{"formula": "La3TaO7(001)/RbErS2(10-14), fit 3", "xc": "ML-r²SCAN+rVV10", "remark": "this method failed a lab check", "work of separation [J/m²]": 1.07}
{"formula": "hexagonal BN(0001)/t-ZrO2(001)", "xc": "ML-r²SCAN+rVV10", "remark": "this method failed a lab check", "work of separation [J/m²]": 0.35}
{"formula": "LiF(100)/Sc5Si3(0001)", "xc": "ML-r²SCAN+rVV10", "remark": "this method failed a lab check", "work of separation [J/m²]": 0.77}
{"formula": "β-Co(110)/Cu2ZnSnS4(100)", "xc": "ML-r²SCAN+rVV10", "remark": "this method failed a lab check", "work of separation [J/m²]": 2.38}